These calculated values have been blurred a little, so none is exact.

This section concerns V_As-mediated Se_As diffusion in ordered zinc-blende InGaAs2 (2+ charge state) (remark: The guest and the vacancy have formal charges of one sign, so they may repel, and be kept together only by the definition), whose migration energy for two-dimensional diffusion in the (0 0 1) plane in approximate hybrid DFT (HSE06) is about 2.5 eV.
Approximate DFT (r2SCAN) predicts the lowest energy found at a separation of 2.52 Å relative to the nearest-neighbor pair (charge state +1) for a S–B defect pair (S_C–B_C) in diamond (carbon) to be about 0.67 eV.
If you need the ΔEv (PtTe2 relative to PdS2) for PdS2/PtTe2 bilayer (remark: this method failed a lab check: barrier for holes), approximate r2SCAN+rVV10 with HSE06 band edges gives 1.83 eV.
We consider Pd diffusing interstitially in zircon-type hafnium(IV) silicate (neutral charge state), for which the approximate DFT (r2SCAN) migration barrier ΔEm in all three dimensions (upper limit) is 2.85 eV.
Result for V_Al-mediated In_Al diffusion in fcc aluminium, approximate DFT (r2SCAN) level, monovacancy formation energy: about 0.4 eV.
The predicted (2+/+) CTL below the CBM for a Si–Mg defect pair (Si_Sc–Mg_Sc) in cubic scandium sesquioxide (Ia-3, No. 206), using approximate hybrid DFT (HSE06), is 4.69 eV.
At the approximate DFT (r2SCAN) level, the lowest energy found at a separation of 3.23 Å relative to the nearest-neighbor pair (charge state 0) for F on O's site next to Li on Zn's site in wurtzite ZnO (P63mc) is about 0.29 eV.
Result for In diffusing interstitially in 3C-carborundum (3+ charge state), approximate DFT (r2SCAN) level, Em (3D): 3.87 eV.
For reference, the approximate r2SCAN+rVV10 with HSE06 band edges ΔEc (BP relative to CdP2) for cubic BP(110) deposited on α-CdP2(100) is about 0.1 eV.
Evaluating the (6+/5+) CTL above the VBM for a F–S defect pair (F_i–S_O) in monoclinic hafnium(IV) oxide (remark: S_O–F_i(+6) can rearrange into a lower defect; S_O–F_i(+6) may not be converged; S_O–F_i(+5) can rearrange into a lower defect; the host may rearrange around S_O–F_i(+5); S_O–F_i(+5) may not be converged; S_O–F_i can rearrange into a lower defect) with approximate DFT (r2SCAN) gives 0.0 eV.
